Machine-learning estimates, not calculations

Within surrogate r2SCAN, interstitial Nb (Nbᵢ) diffusion in gallium(III) oxide in C2/m (β-phase, 4+ charge state) is found to have a migration barrier of 1.33 eV. Within surrogate HSE06, interstitial Cl (Clᵢ) diffusion in silicon in Fd3̄m (diamond-cubic, 1- charge state) is found to have a migration barrier of 1.24 eV. Within surrogate HSE06, a H interstitial paired with a Be atom occupying an Al lattice site (Hᵢ–Be_Al) in sapphire (aluminum oxide) is found to have a binding energy E_b (> 0 is attractive) for Fermi energy at the conduction band edge of -0.3 eV. A Na interstitial paired with a N interstitial (Naᵢ–Nᵢ) in rutile titania in P4₂/mnm was studied in ML-HSE06 (remark: shallow levels aren't counted), where its (+4/+3) thermodynamic transition level above the valence band edge equals 0.76 eV. The Hf vacancy paired with a W atom occupying a Zr lattice site (V_Hf–W_Zr) in ordered Hf₀.₅Zr₀.₅O₂ in Pc (an ordered alloy) was studied in ML-estimated HSE06, where its binding energy E_b (> 0 is attractive) for W_Zr× + V_Hf′′′′ -> (W_Zr-V_Hf)′′′′ equals 0.22 eV. Within estimated HSE06, a Si atom occupying a S lattice site paired with a La atom occupying a W lattice site (Si_S–La_W) in 2H-tungsten disulphide in P6₃/mmc (remark: shallow levels aren't counted) is found to have a (-1/-2) thermodynamic transition level above the valence band edge of 1.25 eV. Within estimated HSE06, the C vacancy paired with a F atom occupying a Si lattice site (V_C–F_Si) in 4H-silicon carbide in P6₃mc (remark: shallow levels aren't counted) is found to have a (+2/+1) thermodynamic transition level above the valence band edge of 0.96 eV. Interstitial Zr (Zrᵢ) diffusion in zinc telluride in F4̄3m (zinc-blende, 4+ charge state) was studied in ML-estimated r2SCAN, where its migration barrier equals 1.74 eV. C on N's site next to interstitial C in β-Si3N4 in P63/m was studied in ML-estimated HSE06 (remark: shallow levels aren't counted), where its (0/-1) thermodynamic transition level below the conduction band edge equals 2.4 eV. As on Mg's site next to interstitial Li in MgO in Fm-3m was studied in ML-HSE06, where its binding energy E_b (> 0 is attractive) for As_Mg′ + Liᵢ• + 2 e⁻ -> (As_Mg-Liᵢ)′′ equals 1.48 eV. Within ML-predicted HSE06, the N vacancy paired with a Cu atom occupying a Si lattice site (V_N–Cu_Si) in disilicon dinitride oxide in Cmc2₁ (remark: shallow levels aren't counted) is found to have a (0/-1) thermodynamic transition level above the valence band edge of 2.1 eV. Within ML-estimated HSE06, a Cr interstitial paired with the O vacancy (Crᵢ–V_O) in bixbyite indium(III) oxide (remark: shallow levels aren't counted) is found to have a (+3/+2) thermodynamic transition level above the valence band edge of 1.48 eV.